Crystal  Symmetry  System  Functional  Result
Rh2TlP2  I4/mmm  (001) surface  an ML model of the study of adsorption in HSE06 (starting from r²SCAN's structures)  E_ads of NH3 (HSE06) -0.3 eV
Y2NbAl7Ag4Pd  No. 6  (001) facet  an ML model of the study of adsorption in HSE06 (starting from r²SCAN's structures)  E_ads of CO (HSE06) -1.2 eV
CaHfO3  No. 105  (101) facet  an ML model of the study of adsorption in HSE06 (starting from r²SCAN's structures)  E_ads of CO (HSE06) -0.7 eV
TiCo  No. 221  (110) facet  ML-RPBE  DFT (RPBE) adsorption energy for Cl* -2.1 eV
V2MoZn  No. 123  (001) facet  ML-RPBE  RPBE Ead(CO) -2.7 eV
LaPt9Cu23Mg3  No. 1  (111) facet  ML-RPBE  DFT (RPBE) adsorption energy for Cl* -1.5 eV
Ga4As2O9  Pbam  (010) surface  ML-RPBE  RPBE Ead(OOH) 4.8 eV
FeUO2  No. 194  (10-10) facet  ML-RPBE  DFT (RPBE) adsorption energy for H* -0.3 eV